Surrogate-model predictions

estimated HSE06 predicts that the Pd_Ge substitutional defect and a single N atom replacing Ge side by side in Ge-I has a binding energy associated with N_Ge(0) + Pd_Ge(0) → N_Ge–Pd_Ge(0) of 1.32 eV.
estimated HSE06 predicts that Mo substituting for Al as a nearest neighbour of the Ga-on-Al substitution in wurtzite AlN has a defect-pair binding energy for Ga_Al(0) + Mo_Al(+3) → Ga_Al–Mo_Al(+3) of -0.11 eV.
surrogate HSE06 predicts that N at an interstitial site and Sn occupying one In site side by side in bixbyite In2O3 (Ia-3) has a binding energy (positive if they attract) (between neutral defects) of 0.95 eV.
ML-estimated HSE06 predicts that In on Zr's site next to Y on Zr's site in monoclinic ZrO2 (P21/c) has a binding energy of the 0 complex of 1.16 eV.
surrogate HSE06 gives the first-neighbour pair formed by Ge at a site normally held by Zn and a single Si atom replacing Zn in zinc-blende ZnS an energy gain upon Ge_Zn(+2) + Si_Zn(+2) → Ge_Zn–Si_Zn(+4) of -1.66 eV.
estimated HSE06 predicts that P substituting for Zr paired with Si replacing a Zr atom in HfZrO4 (Pc) (an ordered alloy) has a binding energy (positive if they attract) (P_Zr(+1) + Si_Zr(0) → P_Zr–Si_Zr(+1)) of 0.92 eV.
surrogate HSE06 gives the Mg-on-Ga substitution directly beside an interstitial F atom in zinc-blende GaAs (F-43m) a binding energy (attraction positive) for Mg_Ga(-1) + F_i(-1) → Mg_Ga–F_i(-2) of 0.01 eV.
ML-estimated HSE06 gives Re replacing a B atom beside Be at a B site in bulk hexagonal BN a defect-pair binding energy for Be_B(-1) + Re_B(+1) → Be_B–Re_B(0) of 1.31 eV.
surrogate HSE06 gives a tin atom occupying a hafnium site beside substitutional lutetium on the hafnium sublattice in monoclinic HfO2 (P21/c) a binding energy (positive if they attract) (Lu_Hf(+1) + Sn_Hf(0) → Lu_Hf–Sn_Hf(+1)) of 0.16 eV.
ML-predicted HSE06 gives a complex of Ti on the Ga site and a Na_i interstitial in beta-Ga2O3 a binding energy for Ti_Ga(+1) + Na_i(+1) → Ti_Ga–Na_i(+2) of -0.35 eV.
ML-estimated HSE06 predicts that a complex of substitutional C on the As sublattice and a Cu_i interstitial in In0.5Ga0.5As, with In and Ga in alternate (001) planes (the real alloy is mostly random) has a binding energy associated with C_As(-1) + Cu_i(+1) → C_As–Cu_i(0) of 0.53 eV.
ML-predicted HSE06 gives interstitial C next to interstitial H in zinc-blende InP a neutral-state association energy of 1.91 eV.
ML-estimated DFT-HSE06 gives interstitial O next to interstitial vanadium (V, which isn't a vacancy) in beta-Si3N4 (P63/m) a pairing energy for O_i′ + vanadium_i^• → (O_i–vanadium_i)^× (energy released on pairing) of 3.17 eV.
surrogate HSE06 gives interstitial Mn next to interstitial N in diamond cubic Si (Fd-3m) an energy gain upon Mn_i(+1) + N_i(0) → Mn_i–N_i(+1) of 2.12 eV.
estimated HSE06 gives B on Mg's site next to Te on O's site in MgO (Fm-3m) a binding energy of the complex formed via B_Mg(0) + Te_O(0) → B_Mg–Te_O(0) of 1.82 eV.
ML-estimated HSE06 gives Cl on C's site next to Cl on C's site in 4H-SiC a binding energy for Cl_C(0) + Cl_C(+1) → Cl_C–Cl_C(+1) of 1.04 eV.